Estimates, from a fitted model

For each compound: ML-estimated rigidity [gigapascals]; ML-estimated heat of formation [eV/atom]
Mg$_2$Si$_{0.79}$Sn$_{0.19}$Sc$_{0.01}$Sb$_{0.01}$ 44 -0.24
ZnCsF$_3$ 23 -2.9
Y$_2$S$_{2.85}$Se$_{0.15}$ 33 -2.4
YPd$_{7.6}$Al$_{4.4}$ 55 -0.9
Na6WC2N6 21 -0.50
NbSeBr$_9$ 6.1 -0.60
Al$_2$SrEr$_2$O$_7$ 110 -3.7
CaMg(GeO3)2 62 -2.6
Ta$_{0.33}$Fe$_{0.335}$Zn$_{0.0134}$Al$_{0.3216}$ 100 -0.32
AlPrS$_3$ 40 -1.9
Dy$_3$Si$_2$Pt$_2$ 51 -1.2
AlC0.3N0.7Ti2 120 -1.1
Rb4Mg3TeF14 23 -3.2
Dy$_{0.43}$Mg$_{4.57}$Co 31 -0.08
Cu$_2$Ga$_{0.21}$Si$_{0.79}$Se$_3$ 25 -0.40
Ba2LaTaO6 (P21/c) 50 -3.4